Rough figures, taken from calculations and perturbed at random

{"compound": "α-Al2O3", "space_group": "R-3c", "system": "Ca on Al's site next to Ca on Al's site", "method": "approximate HSE06", "remark": "the host may rearrange around Ca_Al–Ca_Al(+1)", "binding energy (positive if they attract) (Ca_Al(0) + Ca_Al(+1) → Ca_Al–Ca_Al(+1)) [eV]": 0.79}
{"compound": "hafnium zirconium oxide (HfZrO₄)", "space_group": "Pc", "system": "Sc-F pair (ScHf–FO), alloy with ordered site occupancy", "method": "approximate HSE06", "binding energy (positive if they attract) (between neutral defects) [eV]": 4.8}
{"compound": "Si", "system": "migration of the Ca interstitial, 2+ charge state", "method": "approximate HSE06", "migration barrier (in all three dimensions) [eV]": 1.54}
{"compound": "SiC", "space_group": "P63mc", "system": "S migration by the vacancy mechanism, 4H, on Si's site, paired with a vacancy of Si, charge -2", "method": "approximate r2SCAN", "migration barrier (within the (0 0 1) plane) [eV]": 4.71}
{"compound": "monoclinic HfO2", "space_group": "P21/c", "system": "S on O's site next to Si on Hf's site", "method": "approximate HSE06", "remark": "some electrons of S_O–Si_Hf(-2) may be the host's own; some electrons of Si_Hf(-2) may be the host's own; a level of S_O–Si_Hf may be missing", "binding energy (positive if they attract) (S_O(0) + Si_Hf(-2) → S_O–Si_Hf(-2)) [eV]": 0.87}
{"compound": "gallium nitride (GaN)", "system": "Cd-Al pair (CdGa–AlGa)", "method": "approximate HSE06", "binding energy (positive if they attract) (Al_Ga(0) + Cd_Ga(0) → Al_Ga–Cd_Ga(0)) [eV]": -0.02}
{"compound": "tetragonal SrTiO3", "space_group": "I4/mcm", "system": "Al on Ti's site next to interstitial H", "method": "approximate HSE06", "remark": "sensitive to the host's soft mode; the perfect host can distort, which the reference lacks", "binding energy (positive if they attract) (Al_Ti(0) + H_i(+1) → Al_Ti–H_i(+1)) [eV]": 0}
{"compound": "magnesium oxide (MgO)", "system": "N-Li pair (NO–LiMg)", "method": "approximate HSE06", "binding energy (positive if they attract) (Li_Mg(0) + N_O(+3) → Li_Mg–N_O(+3)) [eV]": 3.68}
{"compound": "quartz (SiO₂)", "space_group": "P3₂21", "system": "K-Al pair (Kᵢ–Al_Si)", "method": "approximate HSE06", "remark": "the host may rearrange around Al_Si–K_i(-2); some electrons of Al_Si–K_i(-2) may be the host's own; the host may rearrange around K_i(-1)", "binding energy (positive if they attract) (Fermi level at the conduction band's bottom) [eV]": -0.1}
{"compound": "gallium arsenide (GaAs)", "system": "migration of the Hf_Ga–v_Ga pair, 2- charge state", "method": "approximate r2SCAN", "migration barrier (in all three dimensions) [eV]": 2.02}
{"compound": "HfSiO4", "space_group": "I41/amd", "system": "N on O's site next to P on Si's site", "method": "approximate HSE06", "binding energy (positive if they attract) (N_O(0) + P_Si(+1) → N_O–P_Si(+1)) [eV]": 0.06}
{"compound": "aluminum nitride (AlN)", "system": "Zr-Si pair (ZrAl–SiAl)", "method": "approximate HSE06", "binding energy (positive if they attract) (Si_Al(+1) + Zr_Al(-1) → Si_Al–Zr_Al(0)) [eV]": 0.65}